Machine-learning estimates, not calculations

compound & method & remark & interfacial work of separation [J/m^2] \\
\hline
Si (100)/CuInS2 (101) interface & ML-r2SCAN+rVV10 & - & 1.55 \\
Ir2Si (001)/Gd2BiO2 (001) interface & ML-r2SCAN+rVV10 & - & 3.4 \\
SrBi2O4 (100)/MgGeAs2 (001) interface & ML-r2SCAN+rVV10 & - & 0.3 \\
HgIn (01-12)/t-ZrO2 (101) interface & ML-r2SCAN+rVV10 & this method failed a lab check: work of separation & 0.5 \\
K2PtS2 (001)/PtF4 (010) interface & ML-r2SCAN+rVV10 & - & 1.53 \\
film of Na (110) on OsO2 (101) & ML-r2SCAN+rVV10 & this method has passed no lab check, and failed one on pairs that react & 1.68 \\
P42/mnm MoO2(001) on F-43m BN(100) & ML-r2SCAN+rVV10 & this method failed a lab check: work of separation & 3.64 \\
RuO2 (101)/AlInN2 (010) [wurtzite (10-10)] interface & ML-r2SCAN+rVV10 & this method failed a lab check: work of separation & 1.24 \\